Values estimated by a neural network for real and hypothetical materials (not calculations):

Formula; Space group; Case; Functional; Remark; Result
orthorhombic Te₄Pb₂SBr₄; Cmcm; -; ML-HSE06; -; estimated electronic band gap 1.25 eV
amorphous Ga₀.₁Ge₀.₀₇Sb₀.₃₁Se₀.₅₂; -; -; ML-HSE06; a learned potential made the glass; estimated E_gap (excl. tail states) 1.78 eV
tetragonal Al₄SiSb₂Te; I4̄2m; (211) surface; ML-r2SCAN+rVV10; -; E_surf 0.86 J/m^2
monoclinic NdAlPb₂O₇; P2₁/c; neutral vacancy on the O sublattice (V_O), under oxygen-rich conditions; ML-HSE06; -; defect formation energy 1.45 eV
monoclinic ZnGa₄Bi; C2/m; -; ML-HSE06; -; estimated electronic band gap 0.00 eV
orthorhombic InPO₄; Cmcm; substitutional F on the O site (F_O), in the growth environment that most promotes this defect; ML-r2SCAN with HSE06 band edges; further charges may be stable; energy of defect formation with the Fermi level at the gap centre -0.27 eV
TiPdP; Pnma; (210) surface; an ML model of the study of adsorption in HSE06+D4 (starting from r2SCAN's structures); -; adsorption energy of hydrogen from HSE06 with the D4 dispersion correction -0.57 eV
triclinic Cs₄Hf₃O₇(O₂); P1̄; (221) surface; ML-r2SCAN; -; VBM depth below vacuum 3.67 eV